{"compound": "RbSi2PoAs4Pt", "space_group": "C2221", "method": "ML-HSE06 with spin-orbit coupling where it matters, averaged at 300 K", "⟨mh*⟩ (HSE06) [m₀]": 0.59}
{"compound": "amorphous Fe59B17Mo19Cu5", "method": "ML-r²SCAN", "remark": "a learned potential made the glass", "E_form [eV atom⁻¹]": 0.13}
{"compound": "a-Al28.6Y6.3Ti4.3O60.9", "method": "ML-r²SCAN", "remark": "a learned potential made the glass", "static relative permittivity εr": 11.8}
{"compound": "TiO(VO3)2", "space_group": "Cmc2_1", "method": "ML-r2SCAN+U+rVV10", "formation energy from the elements [eV atom⁻¹]": -2.56}
{"compound": "Mg3SiRu3O10", "space_group": "Immm", "system": "neutral V_Si, Si-rich", "method": "ML-r²SCAN", "E_form [eV]": 7.21}
{"compound": "BaMg3O4", "space_group": "P-1", "method": "ML-DD-r2SCANH with spin-orbit coupling", "estimated electronic band gap [eV]": 6.17}
{"compound": "a-B22.3Al9.4Ca7.7Na3.4O57.1", "method": "ML-r2SCAN+rVV10", "remark": "a learned potential made the glass", "elastic modulus [GPa]": 59}
{"compound": "K(110)/SrMoO3(110) (cubic perovskite structure) interface", "method": "ML-r2SCAN+rVV10", "remark": "this method failed a lab check", "work of separation W_sep [J m⁻²]": 0.93}